Estimates for ideal, clean interfaces

At the surrogate r2SCAN+rVV10 level, AlN(0001)A (P6_3mc) on CoO(100) (Fm-3m) shows a work per unit area to separate the interface into two free surfaces of 1.98 J m⁻².
According to surrogate r2SCAN+rVV10, a Ni(111) coating on calcium hexaboride-structured LaB6(111) (remark: this method has passed no lab check, and failed one on pairs that react) has a reversible work per unit area to separate the interface into two free surfaces of 2.87 J m⁻².
At the surrogate r2SCAN+rVV10 level, Nb2B3(010) (Cmcm) on Mg2Ge(110) (Fm-3m) (remark: this method failed a lab check: work of separation) shows a work per unit area to separate the interface into two free surfaces of 2.49 J m⁻².
According to surrogate r2SCAN+rVV10, Ru(10-10) (P6_3/mmc) on MgGeP2(101) (I-42d) (remark: this method failed a lab check: work of separation) has a work per unit area to separate the interface into two free surfaces of 2.94 J m⁻².
According to surrogate r2SCAN+rVV10, TaB2(10-12) (P6/mmm) on NdZn(110) (Pm-3m) has a work per unit area to separate the interface into two free surfaces of 3.19 J m⁻².
At the surrogate r2SCAN+rVV10 level, YCuS2(100) (Pnma) on CaHI(001) (P4/nmm) shows a work per unit area to separate the interface into two free surfaces of 0.25 J m⁻².
At the surrogate r2SCAN+rVV10 level, ZrGe(001) (Pnma) on PtGe(001) (Pnma) shows a work per unit area to separate the interface into two free surfaces of 2.07 J m⁻².
At the surrogate r2SCAN+rVV10 level, TiO2(100) (P4_2/mnm) on Rb2HgO2(110) (I4/mmm) shows a work per unit area to separate the interface into two free surfaces of 0.37 J m⁻².
At the surrogate r2SCAN+rVV10 level, PrScO3(101) (Pnma) on GaP(100) (F-43m) shows a work per unit area to separate the interface into two free surfaces of 1.66 J m⁻².
At the surrogate r2SCAN+rVV10 level, Rh2P(100) (Fm-3m) on BeO(0001)A (P6_3mc) (remark: this method failed a lab check: work of separation) shows a work per unit area to separate the interface into two free surfaces of 1.36 J m⁻².
According to surrogate r2SCAN+rVV10, P63/mmc Nb2GaC(0001) on Fm-3m LaH2(111) has a work per unit area to separate the interface into two free surfaces of 2.54 J m⁻².
According to surrogate r2SCAN+rVV10, a Ni(111) coating on Si-terminated 312 MAX-structured Ti3SiC2(0001) (remark: this method has passed no lab check, and failed one on pairs that react) has a reversible work per unit area to separate the interface into two free surfaces of 4.8 J m⁻².
According to surrogate r2SCAN+rVV10, FeSn(0001) (P6/mmm) on Na3Sb(10-10) (P6_3/mmc) (remark: this method failed a lab check: work of separation) has a work per unit area to separate the interface into two free surfaces of 0.72 J m⁻².
According to surrogate r2SCAN+rVV10, Ca(111) (Fm-3m) on AlInP2(100) (P-4m2) [zincblende (110)] (remark: this method failed a lab check: work of separation) has a work per unit area to separate the interface into two free surfaces of 1.84 J m⁻².
At the surrogate r2SCAN+rVV10 level, P-62m TaN(10-11) on P4/mbm Hf3Ge2(110) shows a work per unit area to separate the interface into two free surfaces of 3.49 J m⁻².
At the surrogate r2SCAN+rVV10 level, Fm-3m Pb(111) on Fm-3m Cu(100) shows a work per unit area to separate the interface into two free surfaces of 1.98 J m⁻².
At the surrogate r2SCAN+rVV10 level, Ir(100) (Fm-3m) on Ba2CaWO6(110) (I4/m) (remark: this method failed a lab check: work of separation) shows a work per unit area to separate the interface into two free surfaces of 1.77 J m⁻².
At the surrogate r2SCAN+rVV10 level, La(001) on SiO2(0001) (quartz structure) (remark: this method failed a lab check: a work of adhesion's change between two substrates) shows a reversible work per unit area to separate the interface into two free surfaces of 0.31 J m⁻².
According to surrogate r2SCAN+rVV10, LiPd(10-10) (P-6m2) on KCuO2(110) (Cmcm) (remark: this method failed a lab check: work of separation) has a work per unit area to separate the interface into two free surfaces of 1.28 J m⁻².
At the surrogate r2SCAN+rVV10 level, a CuZn(110) coating on Co2Si-structured Ni2Si(100) (remark: this method has passed no lab check, and failed one on pairs that react) shows a reversible work per unit area to separate the interface into two free surfaces of 3.03 J m⁻².
According to surrogate r2SCAN+rVV10, Pm-3m ThRh3(111) on I41/amd Mo2N(001) has a work per unit area to separate the interface into two free surfaces of 3.4 J m⁻².
At the surrogate r2SCAN+rVV10 level, ThIr5(0001) (P6/mmm) on TaO2(110) (P4_2/mnm) shows a work per unit area to separate the interface into two free surfaces of 3.04 J m⁻².
According to surrogate r2SCAN+rVV10, CdSe(110) (F-43m) on KCl(100) (Fm-3m) has a work per unit area to separate the interface into two free surfaces of 0.21 J m⁻².
According to surrogate r2SCAN+rVV10, Rh(110) (Fm-3m) on CdCl2(0001) (R-3m) (remark: this method failed a lab check: work of separation) has a work per unit area to separate the interface into two free surfaces of 0.54 J m⁻².